Within ML-DFT-r2SCAN, Ta4MnSi (tantalum manganese silicide) (P4/mcc) is found to have a ρ × λ (best axis) of 20 ×10⁻¹⁶ Ω m². Within ML-DFT-r2SCAN, Cu3Au4Ga intermetallic (Cmmm) is found to have a ρ × λ (best axis) of 9 ×10⁻¹⁶ Ω m². Zn3Co4Pt9W4 intermetallic (Imma) was studied in ML-DFT-r2SCAN, where its ρ × λ (best axis) equals 16 ×10⁻¹⁶ Ω m². Within ML-DFT-r2SCAN, Ca2Cu3Ga5 intermetallic (P-6m2) is found to have a ρ × λ (best axis) of 11 ×10⁻¹⁶ Ω m². La2Pt4BiSn3 intermetallic (P-4m2) was studied in ML-DFT-r2SCAN, where its ρ × λ (best axis) equals 13 ×10⁻¹⁶ Ω m². BaNi10P6 (barium nickel phosphide) (Pnma) was studied in ML-DFT-r2SCAN, where its ρ × λ (best axis) equals 16 ×10⁻¹⁶ Ω m². Within ML-DFT-r2SCAN, Ba3SrAg4 (Pmm2) is found to have a ρ × λ (best axis) of 19 ×10⁻¹⁶ Ω m². ZrNi2Zn10 intermetallic (Aem2) was studied in ML-DFT-r2SCAN, where its ρ × λ (best axis) equals 14 ×10⁻¹⁶ Ω m². Within ML-DFT-r2SCAN, Nb2V3Ge6 (niobium vanadium germanide) (C2/m) is found to have a ρ × λ (best axis) of 23 ×10⁻¹⁶ Ω m². La2Zn2Ga intermetallic (Immm) was studied in ML-DFT-r2SCAN, where its ρ × λ (best axis) equals 14 ×10⁻¹⁶ Ω m². SrTiIn2 (P4/mmm) was studied in ML-DFT-r2SCAN, where its ρ × λ (best axis) equals 21 ×10⁻¹⁶ Ω m². Ni2RhSn4 intermetallic (C2/m) was studied in ML-DFT-r2SCAN, where its ρ × λ (best axis) equals 10 ×10⁻¹⁶ Ω m². Within ML-DFT-r2SCAN, ZrSn2 intermetallic (I4/mcm) is found to have a ρ × λ (best axis) of 19 ×10⁻¹⁶ Ω m². AgYZn intermetallic (P6_3/mmc) was studied in ML-DFT-r2SCAN, where its ρ × λ (best axis) equals 11 ×10⁻¹⁶ Ω m². Within ML-DFT-r2SCAN, YZr2Ge2 (yttrium zirconium germanide) (P4/nmm) is found to have a ρ × λ (best axis) of 19 ×10⁻¹⁶ Ω m². Within ML-DFT-r2SCAN, YbAgAl2 (R-3m) is found to have a ρ × λ (best axis) of 15 ×10⁻¹⁶ Ω m².